Machine-learning estimates, not calculations

| formula | functional | remark | work of separation [J/m²] |
|---|---|---|---|
| Pm-3m LaCd(111) on P-3m1 CaMg2N2(0001) | ML-estimated r2SCAN+rVV10 | this method failed a lab check: work of separation | 1.2 |
| Fm-3m Co2FeAl(110) on P4/nmm BiOCl(001) | ML-estimated r2SCAN+rVV10 | this method failed a lab check: work of separation | 0.5 |
| Na(100) [Im3̄m] deposited on PbS(100) [Fm3̄m] | ML-estimated r2SCAN+rVV10 | this method failed a lab check: work of separation | 0.6 |
| Ca(111)/Ti₂N(111) interface | ML-estimated r2SCAN+rVV10 | this method has passed no lab check, and failed one on pairs that react | 1.7 |
| Pm-3m FeNi3(111) on Cmcm SnSe(010) | ML-estimated r2SCAN+rVV10 | this method failed a lab check: work of separation | 1.6 |
| P6/mmm LaZn5(11-21) on P4/mbm Nb3Si2(100) | ML-estimated r2SCAN+rVV10 | - | 3.3 |
| Nb₂Se₃(101̄) [P2₁/m] deposited on Li₃Sb(100) [Fm3̄m] | ML-estimated r2SCAN+rVV10 | this method failed a lab check: work of separation | 0.8 |
| YIr₂(111) [Fd3̄m] deposited on Ba₃Nb₂O₈(0001) [R3̄m] | ML-estimated r2SCAN+rVV10 | this method failed a lab check: work of separation | 1.2 |
| TiC(100) [Fm3̄m] deposited on Sc₂C(011̄1) [P3̄m1] | ML-estimated r2SCAN+rVV10 | - | 2.5 |
| HfO₂(100) [Pca2₁] deposited on NiSi₃P₄(102) [I4̄2m] | ML-estimated r2SCAN+rVV10 | - | 1 |
| Al(100) [Fm3̄m] deposited on NiS(022̄1) [R3m] | ML-estimated r2SCAN+rVV10 | - | 2 |
| Cu₂SnTe₃(010) [Imm2] deposited on YB₂(101̄0) [P6/mmm] | ML-estimated r2SCAN+rVV10 | - | 2 |